Machine-learning estimates, not calculations

formula & space group & system & theory & remark & result \\
\hline
monoclinic HfO2 & P21/c & nearest-neighbour pair of the Ni interstitial and a single Ti atom replacing Hf & ML-predicted HSE06 & shallow levels aren't counted & thermodynamic charge transition level (0/-1) from the valence band 3.78 eV \\
bulk hexagonal BN & - & nearest-neighbour configuration of substitutional Ca on the B site and B substituting for N & estimated HSE06 & shallow levels aren't counted & ε(0/-1) referenced to the valence band edge 3.44 eV \\
4H-SiC & P63mc & extra Cu atom between lattice sites in the first coordination shell of an extra Cl atom between lattice sites & ML-HSE06 & shallow levels aren't counted & +2/0 level, VBM-referenced 1.86 eV \\
wurtzite GaN & - & extra, interstitial Ga atom beside F on the N site & ML-HSE06 & shallow levels aren't counted & ε(+1/0) measured down from the conduction band edge 0.18 eV \\
monoclinic ZrO2 & P21/c & complex of Al at a Zr site and an O interstitial & ML-predicted HSE06 & - & binding energy (Fermi level at the host's own trapped hole's level) 0.88 eV \\
α-quartz SiO2 & - & missing O atom paired with an extra, interstitial K atom & estimated HSE06 & - & binding energy of the 0 complex 1.57 eV \\
wurtzite ZnO & - & C at a site normally held by Zn and the Al_Zn substitutional defect on neighbouring sites & surrogate HSE06 & shallow levels aren't counted & energy of the +3/+1 transition below the conduction band bottom 0.71 eV \\
rhombohedral LiTaO3 & - & S_O-V_O pair in the 0 charge state & surrogate r2SCAN & - & kinetic barrier to long-range diffusion 3.42 eV \\
cubic Y2O3 & - & vacancy on the O sublattice and the P-on-Y substitution on neighbouring sites & ML-predicted HSE06 & - & neutral-state association energy 1.1 eV \\
wurtzite AlN & - & first-neighbour pair formed by Zn at a site normally held by Al and one In atom in place of a host Al atom & surrogate HSE06 & - & binding energy for In_Al(0) + Zn_Al(0) → In_Al–Zn_Al(0) 0.03 eV \\
α-Al2O3 & - & one Mn atom in place of a host Al atom immediately neighbouring the P-on-O substitution & ML-HSE06 & shallow levels aren't counted & location of ε(-2/-3) above the valence band edge 7.94 eV \\
germanium & - & diffusing Hf interstitials, q = +2 & surrogate r2SCAN & - & diffusion barrier 1.44 eV \\
CoSi2 & - & Sr_Co–V_Co complex, fluorite-type & surrogate r2SCAN & - & migration barrier 2.89 eV \\
beta-Ga2O3 & - & nearest-neighbour pair of interstitial Ga and a single Sn atom replacing Ga & estimated HSE06 & shallow levels aren't counted & energy of the +2/0 transition above the valence band top 4.18 eV \\
zinc-blende ZnS & F-43m & one Li atom in an interstitial position as a nearest neighbour of Fe substituting for Zn & ML-estimated HSE06 & shallow levels aren't counted & thermodynamic charge transition level (0/-1) from the valence band 3.34 eV \\
SiGe, ordered as zinc blende (the real alloy is random) & - & extra, interstitial carbon atom beside a zirconium atom occupying a germanium site & ML-predicted HSE06 & - & neutral complex dissociation energy 0.68 eV \\
HfZrO4 & Pc & N at a site normally held by O immediately neighbouring one Ge atom in place of a host Hf atom, an ordered alloy & ML-estimated HSE06 & - & pair binding energy (Ge_Hf(0) + N_O(+1) → Ge_Hf–N_O(+1)) 1.07 eV \\
diamond cubic Si & Fd-3m & Pd_Si-F_i pair & surrogate HSE06 & shallow levels aren't counted & transition level above valence band (+1/0) 0.62 eV \\
fluorite CeO2 & - & first-neighbour pair formed by Al substituting for Ce and the Be_Ce substitutional defect & estimated HSE06 & shallow levels aren't counted & transition level above valence band (+2/+1) 0.73 eV \\
rutile SnO2 & P42/mnm & 1NN complex of the Mn_Sn substitutional defect with substitutional Nb on the Sn site & ML-estimated HSE06 & shallow levels aren't counted & transition level above valence band (+1/0) 1.85 eV \\
cubic diamond (C) & - & single N interstitial immediately neighbouring one H atom in an interstitial position & estimated HSE06 & - & neutral binding energy 3.65 eV \\
In2O3 & - & Fe_In with a neighbouring V_In, q = -4, bixbyite & ML-estimated r2SCAN & - & migration energy 1.9 eV \\
zinc-blende GaAs & - & interstitial Ni next to one F atom in an interstitial position & surrogate HSE06 & - & binding energy associated with F_i(+1) + Ni_i(0) → F_i–Ni_i(+1) 0.66 eV \\
zircon, ZrSiO4 & - & antimony replacing a silicon atom next to a zirconium vacancy & estimated HSE06 & - & neutral complex dissociation energy 4.56 eV \\